Estimated by a model fitted to DFT

AgMg(110) bonded to Ti-terminated aluminium diboride-type TiB2(0001); ML-estimated r²SCAN+rVV10 (remark: this method has passed no lab check, and failed one on pairs that react); ideal work of separation: 3.2 J m⁻²
Pm-3m LaPb3(110) covered by I4/mmm In(110); ML-estimated r²SCAN+rVV10; ideal work of separation: 1.24 J m⁻²